Task: estimate the ML-r2SCAN+rVV10 result for Pd(111) [Fm$\bar{3}$m] on top of W(110) [Im$\bar{3}$m] (remark: this method failed a lab check).
Answer: work of separation 5.28 J/m²

Task: estimate the ML-DFT (r2SCAN) result for CuNi$_3$Ti$_4$ (space group #3).
Answer: plasma frequency 2.48 eV

Q: What does ML-HSE06 + SOC give for the junction between ZnS$_{0.625}$Te$_{0.375}$ and In$_{0.6875}$Ga$_{0.3125}$P on a (110) ZnTe substrate (remark: this method failed a lab check)?
A: The hole barrier from the first layer into the second is -0.05 eV.

Q: What does ML-DFT (r2SCAN) give for In$_2$NiRu$_2$Ti$_3$Y$_4$ (space group #166)?
A: The formation energy is -0.43 eV/atom.

Task: estimate the ML-r2SCAN+U and HSE06 result for Be$_{23}$CrO$_{24}$ (space group #156).
Answer: static dielectric constant 7.5

Q: What does ML-r2SCAN with HSE06 band edges give for Ni$_2$Si on AlGaN$_2$(000$\bar{1}$) (remark: this method failed a lab check)?
A: The electron barrier is 1.82 eV.

Q: What does an ML model of a learned potential give for glassy Al$_{0.51}$Ge$_{0.3}$Sc$_{0.19}$O$_{1.46}$N$_{0.13}$?
A: The density is 3.45 g/cm³.

Task: estimate the ML-DFT (r2SCAN) result for Mn13Fe11Pt3 (space group C2/m).
Answer: estimated band gap 0.00 eV